Machine-learning estimates for possibly hypothetical materials.

ordered Zn0.5Cd0.5Se0.5Te0.5 (#24) (temperature: 300) was studied in ML-r²SCAN, where its directionally averaged lattice thermal conductivity κl at 300 K for a monoisotopic composition (Peierls–Boltzmann equation, r2SCAN) equals 5.0 W/mK. Within ML-r2SCAN+rVV10, SrCuYTe3 (Cmcm) is found to have a directionally averaged lattice thermal conductivity κl at 300 K for a monoisotopic composition (Peierls–Boltzmann equation, r2SCAN) of 1.44 W/mK. KDySe5S3 (C2/m) (at 300 K) was studied in ML-r²SCAN, where its κL (isotopically pure) equals 0.67 W/mK. Within ML-r²SCAN, ScZnAsO (#129) (at 300 K) is found to have a κL (isotopically pure) of 4.4 W/mK. Within ML-r2SCAN+rVV10, Be2ZnSe3 (#9) (at 300 K) is found to have a κL (isotopically pure) of 23.7 W/mK. Within ML-r²SCAN, Y2ThSiON4 (#36) (at 300 K) is found to have a κL (isotopically pure) of 4.4 W/mK. Ca2BeN2 (C2/m) (at 300 K) was studied in ML-r²SCAN, where its κL (isotopically pure) equals 9.0 W/mK. Within ML-r²SCAN, Mg2Mn5Zn3Te5Se5 (P-1) is found to have a directionally averaged lattice thermal conductivity κl at 300 K for a monoisotopic composition (Peierls–Boltzmann equation, r2SCAN) of 4.2 W/mK. Within ML-r²SCAN, K3NO4 (#62) (at 300 K) is found to have a κL (isotopically pure) of 0.81 W/mK. Ba2CaTeSe2 (P21) (at 300 K) was studied in ML-r2SCAN+rVV10, where its κL (isotopically pure) equals 1.84 W/mK. Within ML-r2SCAN+U, Al4Cr2O9 (#165) (at 300 K) is found to have a κL (isotopically pure) of 25.9 W/mK. YErSeO6 (#163) (at 300 K) was studied in ML-r2SCAN+U, where its κL (isotopically pure) equals 7.3 W/mK. RbI (#221) (at 300 K) was studied in ML-r2SCAN+rVV10, where its κL (isotopically pure) equals 0.94 W/mK. LiAsO3 (#148) (temperature: 300) was studied in ML-r²SCAN, where its directionally averaged lattice thermal conductivity κl at 300 K for a monoisotopic composition (Peierls–Boltzmann equation, r2SCAN) equals 20.7 W/mK. Ca3W2O7 (#9) (at 300 K) was studied in ML-r2SCAN+U, where its κL (isotopically pure) equals 4.7 W/mK. Within ML-r²SCAN, Ag2AlBTe4 (#12) (temperature: 300) is found to have a directionally averaged lattice thermal conductivity κl at 300 K for a monoisotopic composition (Peierls–Boltzmann equation, r2SCAN) of 0.94 W/mK. Within ML-r²SCAN, ZnY10O16 (#160) is found to have a directionally averaged lattice thermal conductivity κl at 300 K for a monoisotopic composition (Peierls–Boltzmann equation, r2SCAN) of 5.2 W/mK. Ge2InS4 (#146) (at 300 K) was studied in ML-r²SCAN, where its κL (isotopically pure) equals 1.78 W/mK. Ca5B(PO4)2 (#6) was studied in ML-r²SCAN, where its directionally averaged lattice thermal conductivity κl at 300 K for a monoisotopic composition (Peierls–Boltzmann equation, r2SCAN) equals 2.40 W/mK. KAlGa2Se5 (#140) (at 300 K) was studied in ML-r2SCAN+rVV10, where its κL (isotopically pure) equals 1.31 W/mK. LiAlO2 (P41212) was studied in ML-r²SCAN, where its directionally averaged lattice thermal conductivity κl at 300 K for a monoisotopic composition (Peierls–Boltzmann equation, r2SCAN) equals 19.0 W/mK. Within ML-r²SCAN, ordered BaSe0.25Te0.75 (#221) is found to have a directionally averaged lattice thermal conductivity κl at 300 K for a monoisotopic composition (Peierls–Boltzmann equation, r2SCAN) of 5.1 W/mK. KBaZr2F11 (#87) (at 300 K) was studied in ML-r²SCAN, where its κL (isotopically pure) equals 1.49 W/mK. Cr2(SO4)3 (#14) (at 300 K) was studied in ML-r2SCAN+U, where its κL (isotopically pure) equals 1.72 W/mK.